Estimates, from a fitted model

For each compound: ML-estimated highest zone-centre phonon frequency [cm-1]; ML-estimated bulk modulus K [GPa]
TmSCl | 316, 31
holmium selenide Ho2Se3 | 205, 60
K4Li5ScMo2O12 | 840, 50
Lu-Dy-Rh compound Lu0.3Dy0.7Rh | 189, 120
CrAg2SbSe4 | 251, 52
Ba3Ga3Ge4H7 | 1360, 40
PSBr | 536, 12
cesium lanthanum titanium oxide Cs2La2Ti3O10 | 865, 90
cesium manganese zirconium fluoride Cs6MnZr2F18 | 612, 20
zirconium germanide ZrGe | 265, 130
Zn0.9Mg0.1SiP2 | 503, 90
rubidium molybdenum chloride Rb2MoCl6 | 355, 15
calcium lanthanum niobium oxide Ca2LaNbO6 | 750, 130
cesium bismuth fluoride Cs3Bi2F9 (No. 164) | 458, 22
K2NiSe2 | 288, 25
Ba3NbCo0.75Ga2.25Si2O14 | 1019, 100
K3DyP2O8 (No. 147) | 1110, 53
Hf2Cu2C2SeN4 | 1700, 69
LiFePHS5 | 1265, 27
thallium rubidium zirconium chloride Tl1.75Rb0.25ZrCl6 (No. 225) | 336, 17
LiMnOF4 | 817, 31
Y2GeC | 512, 100
N6I4O2 (No. 14) | 1521, 9
Ni2AlSbN4 | 788, 160
niobium molybdenum selenide NbMo3Se8 | 349, 51
BaTiTeO2 | 634, 57
Rb7Se2I3Cl12 | 299, 13
K2FeSe2O6 | 812, 48
H2PtSO5 | 2617, 31
LiVSF4 | 750, 25
Ba2NiGe2O7 (No. 113) | 857, 90
K2WBr6 | 245, 14